C11H12N6O3 (space group Cc)
functional: ML-r2SCAN+rVV10
hole effective mass m_p*: 9.9 m_0

KHCO2 (potassium methanoate) (space group Pnna)
functional: ML-DFT-r2SCAN
hole effective mass m_p*: 5.9 m_0

C16H18Cl2N4 (space group P-1)
functional: ML-r2SCAN+rVV10
hole effective mass m_p*: 6.7 m_0

MgCrF5 (space group P31m)
functional: ML-r2SCAN+U
hole effective mass m_p*: 16.1 m_0

ZnMnSiO4 (space group Cmcm)
functional: ML-r2SCAN+U
hole effective mass m_p*: 2.95 m_0

LiSrCuO2 (space group I4/mmm)
functional: ML-DFT-r2SCAN
hole effective mass m_p*: 2.27 m_0

Cs2LiAl3F12 (space group R-3m)
functional: ML-DFT-r2SCAN
hole effective mass m_p*: 14.6 m_0

C11H11Br2N2Sb (space group P2_1/m)
functional: ML-r2SCAN+rVV10
hole effective mass m_p*: 3.5 m_0

LiHgSe (space group C2/m)
functional: ML-r2SCAN+rVV10
hole effective mass m_p*: 0.60 m_0

C16H12N2O5Zn (space group P2_1)
functional: ML-r2SCAN+rVV10
hole effective mass m_p*: 8.4 m_0

Ga4GeS4 (space group I-4)
functional: ML-r2SCAN+rVV10
hole effective mass m_p*: 1.08 m_0

Ba2ScPaS6 (space group P2_1/c)
functional: ML-r2SCAN+rVV10
hole effective mass m_p*: 1.67 m_0

Nd3AsO6 (space group Cmc2_1)
functional: ML-DFT-r2SCAN
hole effective mass m_p*: 3.4 m_0

CdGeAsP (space group P2_1)
functional: ML-DFT-r2SCAN
hole effective mass m_p*: 0.319 m_0

Yb(TeO3)F (space group P2_1/c)
functional: ML-DFT-r2SCAN
hole effective mass m_p*: 6.2 m_0

HfNb(PO4)3 (space group R3c)
functional: ML-DFT-r2SCAN
hole effective mass m_p*: 5.7 m_0

K2SnZrS4 (space group P2/m)
functional: ML-r2SCAN+rVV10
hole effective mass m_p*: 0.41 m_0

BaNi2S3 (space group Pm)
functional: ML-DFT-r2SCAN
hole effective mass m_p*: 1.64 m_0

BaBe2B2WO9 (space group P2_1/c)
functional: ML-DFT-r2SCAN
hole effective mass m_p*: 7.7 m_0

Sr3HfO5 (space group P4/mbm)
functional: ML-r2SCAN+rVV10
hole effective mass m_p*: 1.99 m_0

Ge3O3N2 (space group P1)
functional: ML-DFT-r2SCAN
hole effective mass m_p*: 3.7 m_0

Bi4NiSe7 (space group C2/m)
functional: ML-DFT-r2SCAN
hole effective mass m_p*: 0.88 m_0

Tl7Sc9O24 (space group P-1)
functional: ML-DFT-r2SCAN
hole effective mass m_p*: 3.8 m_0

LaInSe2 (space group R-3m)
functional: ML-r2SCAN+rVV10
hole effective mass m_p*: 0.290 m_0